Properties predicted by machine learning for known or invented materials:

Q: What does ML-r2SCAN+rVV10 give for the (001) surface of Na8Li3Al4AgAs8 (P-1)?
A: The estimated surface electronic gap is 1.31 eV.

Task: estimate the ML-r2SCAN meta-GGA result for ScInB2O6 (R-3).
Answer: infrared intensity IIR of the strongest IR-active phonon 5856 km/mol

Task: estimate the ML-r2SCAN meta-GGA result for La3Cu3Zn8 (Immm).
Answer: crystal binding energy relative to isolated atoms 2.81 eV per atom

Q: What does ML-r2SCAN meta-GGA give for Sn5Li13 (P-3m1)?
A: The minimum unscreened ħω_p over polarizations is 3.04 eV.